Estimated by a model fitted to DFT

When IrGe(001)/Al(100) is calculated with ML-predicted r²SCAN+rVV10, the work of separation is 3.01 J m-2. We ran ML-predicted r²SCAN+rVV10 on Mg(10-11)/TiAlN2(001) [rock salt (100)] and found that its work of separation is 1.55 J m-2. When CoSi2(110)/Rh2O3(100) is calculated with ML-predicted r²SCAN+rVV10 (remark: this method failed a lab check: work of separation), the work of separation is 3.18 J m-2. When Ni3N(0001)/CoGe2(111) is calculated with ML-predicted r²SCAN+rVV10, the work of separation is 3.42 J m-2. When Ir(001)/Re-terminated ReB2(0001) is calculated with ML-predicted r²SCAN+rVV10 (remark: this method has passed no lab check, and failed one on pairs that react), the work of separation is 6.18 J m-2. We ran ML-predicted r²SCAN+rVV10 on P213 PdGa(110) on I4/mmm WSi2(001) and found that its work of separation is 3.05 J m-2. When Pnma Ni2Si(101) on Pm-3m RuAl(111) is calculated with ML-predicted r²SCAN+rVV10, the work of separation is 4.46 J m-2. When Ta5B6(010)/InSb(100) is calculated with ML-predicted r²SCAN+rVV10 (remark: this method failed a lab check: work of separation), the work of separation is 2.29 J m-2. We ran ML-predicted r²SCAN+rVV10 on Cu3Au(100)/Os(10-11) and found that its work of separation is 4.95 J m-2. When Fe3Al2Si4(021)/YGe3(001) is calculated with ML-predicted r²SCAN+rVV10, the work of separation is 2.28 J m-2. We ran ML-predicted r²SCAN+rVV10 on Ta2B(211)/LaGa2(10-12) and found that its work of separation is 2.91 J m-2. We ran ML-predicted r²SCAN+rVV10 on hexagonal Co(10-10)/NbPd3(112) and found that its work of separation is 4.08 J m-2. We ran ML-predicted r²SCAN+rVV10 on Fd-3m LaRu2(110) on Im-3m Mo(110) and found that its work of separation is 4.51 J m-2. When Fm-3m HfN(100) on R-3m TlBiTe2(0001) is calculated with ML-predicted r²SCAN+rVV10 (remark: this method failed a lab check: work of separation), the work of separation is 0.6 J m-2. When BaNb4O6(100)/SrNb4O6(001) is calculated with ML-predicted r²SCAN+rVV10, the work of separation is 3.09 J m-2. We ran ML-predicted r²SCAN+rVV10 on P4/nmm BaHfN2(001) on Fm-3m LiF(100) and found that its work of separation is 0.52 J m-2.